{"compound": "amorphous Ga15Se45S40", "method": "ML-r²SCAN with HSE06's shift", "remark": "a learned potential made the glass; this method failed a lab check", "predicted optical gap E_opt from Tauc extrapolation [eV]": 1.46}
{"compound": "V3LaO9", "space_group": "No. 11", "system": "F incorporated on the O sublattice", "method": "ML-hybrid DFT (HSE06)", "remark": "further charges may be stable", "(+1/0) level relative to the valence band maximum [eV]": 2.19}
{"compound": "Ta5ZrP4", "space_group": "C2/m", "method": "ML-r²SCAN+rVV10", "predicted energy band gap [eV]": 0.00}
{"compound": "ordered CaSe0.5S0.5(11-20) surface", "space_group": "No. 156", "method": "ML-r²SCAN+rVV10", "surface energy [J/m²]": 0.79}
{"compound": "Sr2Pt4P3Al", "space_group": "P-4m2", "method": "ML-DFT (r2SCAN)", "predicted energy band gap [eV]": 0.00}
{"compound": "BiInSe", "space_group": "No. 8", "system": "Bi monovacancy", "method": "ML-r²SCAN+rVV10 with HSE06 band edges", "remark": "further charges may be stable", "(+1/0) level relative to the valence band maximum [eV]": 0.41}
{"compound": "Zr4CNi3", "space_group": "No. 61", "method": "ML-DFT (r2SCAN)", "room-temperature resistivity [μΩ·cm]": 110}
{"compound": "InFeP2O8", "space_group": "No. 11", "system": "at T = 300 K", "method": "ML-r²SCAN+U", "monoisotopic lattice thermal conductivity [W m-1 K-1]": 5.2}
{"compound": "V2ZnAg2BaO8(01-1) surface", "space_group": "No. 2", "system": "from the bulk band edges", "method": "ML-DFT (r2SCAN)", "ionization energy [eV]": 6.38}
{"compound": "interface between MoNi3 and c-BN(110)", "method": "ML-r²SCAN with HSE06 band edges", "remark": "this method failed a lab check", "electron injection barrier [eV]": 3.02}
{"compound": "TaON(100) contacted by Sn(110)", "method": "ML-r²SCAN+rVV10 with HSE06 band edges", "remark": "this method failed a lab check", "electron injection barrier [eV]": 0.40}
{"compound": "Ti2YLiO6(001) surface", "space_group": "No. 26", "method": "ML-DFT (r2SCAN)", "ionization energy [eV]": 6.67}
{"compound": "Na2MgTiP2O12S", "space_group": "No. 15", "method": "ML-hybrid DFT (HSE06)", "predicted energy band gap [eV]": 4.39}
{"compound": "SnSr8O16F3", "space_group": "No. 33", "method": "ML-r²SCAN+U+rVV10", "modulus of rigidity [GPa]": 31.9}
{"compound": "Ti3CaO7(100) surface", "space_group": "No. 62", "method": "ML-DFT (r2SCAN)", "surface energy [J/m²]": 0.73}
{"compound": "amorphous 45.2TiO2–41.8SiO2–13Y2O3 (mol%)", "method": "ML-DFT (r2SCAN)", "remark": "a learned potential made the glass", "formation energy per atom (ΔE_f) [eV/atom]": -3.17}
{"compound": "TiYBO5", "space_group": "No. 15", "method": "ML-DFT (r2SCAN)", "remark": "without LO-TO splitting", "highest Γ-point phonon frequency [cm⁻¹]": 1023}
{"compound": "interface between GdSi2 and BeTe(110)", "method": "ML-DFT (r2SCAN)", "interface energy [J/m²]": -0.41}
{"compound": "Al4CuSi4Pt3(100) surface", "space_group": "No. 62", "method": "ML-DFT (r2SCAN)", "work function Φ [eV]": 4.66}
{"compound": "Ta2CaO6(10-1) surface", "space_group": "No. 12", "method": "ML-r²SCAN+rVV10", "surface energy [J/m²]": 1.03}
{"compound": "Cu4GdP2", "space_group": "No. 136", "method": "ML-DFT (LDA)", "B_0 [GPa]": 155}
{"compound": "interface between SrSi and N-terminated diamond(001)", "method": "ML-DFT (r2SCAN)", "interface energy [J/m²]": 2.14}
{"compound": "Fe2CoAl2", "space_group": "Cmmm", "system": "(131) surface", "method": "ML-DFT (r2SCAN)", "surface energy [J/m²]": 2.13}
{"compound": "crystalline Ti3MoC4 in contact with HfO2", "method": "ML-DFT (r2SCAN)", "remark": "a learned potential made the glass; this method failed a lab check", "WF_eff [eV]": 4.34}
{"compound": "Mo2SiO4", "space_group": "Fddd", "method": "ML-r²SCAN+U+rVV10", "B_0 [GPa]": 142}
{"compound": "Zn6IrRuAl", "space_group": "No. 163", "method": "ML-DFT (r2SCAN)", "heat of formation [eV/atom]": -0.24}
{"compound": "FeCuPb2Ba2O6", "space_group": "No. 30", "method": "ML-r²SCAN+U+rVV10", "modulus of rigidity [GPa]": 31.7}
{"compound": "interface between Au5Sn and 3C-SiC(001)", "method": "ML-r²SCAN with HSE06 band edges", "remark": "this method failed a lab check", "electron injection barrier [eV]": 0.33}
{"compound": "SnNi4In7Ca8", "space_group": "No. 35", "method": "ML-DFT (r2SCAN)", "heat of formation [eV/atom]": -0.45}
{"compound": "Ga3In28BO48", "space_group": "No. 2", "system": "In and B on each other's sites, charge: 0", "method": "ML-DFT (r2SCAN)", "formation energy of a close antisite pair [eV]": 0.94}
{"compound": "amorphous Si80Ta20 oxynitride with 40% N", "method": "ML-DFT (r2SCAN)", "remark": "a learned potential made the glass", "formation energy per atom (ΔE_f) [eV/atom]": -2.06}
{"compound": "Ta7La7CaSeO32(100) surface", "space_group": "No. 1", "method": "ML-DFT (r2SCAN)", "ionization energy [eV]": 6.26}